# Surrogate-model predictions for known or invented materials (not simulated directly)

Crystal & Theory & Grain boundary segregation free energy [eV] \\
\hline
N in Ni at 750 K & ML-DFT (r2SCAN) & -0.8 \\
Ga in Ti at 600 K & ML-DFT (r2SCAN) & -0.2 \\
Pd alloyed with Rh (T = 550 K) & ML-DFT (r2SCAN) & -0.1 \\
Al alloyed with Li (T = 500 K) & ML-DFT (r2SCAN) & -0.2 \\
Pt alloyed with Ca (T = 600 K) & ML-DFT (r2SCAN) & -0.8 \\
Pd alloyed with B (T = 850 K) & ML-DFT (r2SCAN) & -0.3 \\
Sn in Ta at 500 K & ML-DFT (r2SCAN) & -0.5 \\
W alloyed with Ta (T = 450 K) & ML-DFT (r2SCAN) & -0.2 \\
W alloyed with Re (T = 600 K) & ML-DFT (r2SCAN) & -0.6 \\
Ti alloyed with Pb (T = 800 K) & ML-DFT (r2SCAN) & -0.3 \\
Ti alloyed with K (T = 800 K) & ML-DFT (r2SCAN) & -0.5 \\
Cu alloyed with Cd (T = 850 K) & ML-DFT (r2SCAN) & -0.5 \\